Neural-network predictions (not first-principles results):

With ML-r2SCAN, we obtain for Sn3Pd6Sr2 (P-62m, #189) a N(EF) including spin-orbit coupling of 0.41 per eV per atom. Calculations on Pt3CuInAl3Mn4 (I4mm, #107) with ML-r2SCAN yield a perceptual lightness L* of 77.